Estimates, from a fitted model

Table. ML-estimated band gap [eV].
SnAgCs2Se4: 1.75
InBa2SbO6: 3.08
Ni2SO: 1.10
O0.99C0.01: 3.96
Cu2Zn0.41Cd0.59SnS4: 1.38
Cs0.4Na0.6SbS2: 2.07
Cs6Gd3CdAg3I20: 2.82
Bi3CrK2Se7: 0.54
MoTl2O8: 2.57
NaAs4ClO6: 4.00
Mn1.06Cu2.09Ge0.95S4: 2.26
ScB3O6: 6.29
Si2.9Sn0.1Ru2 (#60): 0.64
BeSe0.85S0.15: 3.87
CdHf0.6Ti0.4O3: 3.57
Mg7Sc6Bi2O19: 3.85
Ho3BSe3O3: 2.13
Bi4BeSr3SO9: 2.37
BaAl2As2O7: 4.68
Sn0.9Mg0.1O (#129): 1.54
NaBr0.06Cl0.94: 8.08
In0.99Al0.01As: 0.41
K2Mn3S4: 2.50
BiFe2YbO6: 1.95